Compound  Symmetry  System  Method  Remark  Result
LaCdPSe  P3m1  In on Cd's site  ML-HSE  further charges may be stable  transition level above valence band (+1/0) 1.89 eV
CsK2Mg2Cl7  I4/mmm  -  ML-r²SCAN+rVV10  -  mean electron effective mass 0.45 electron masses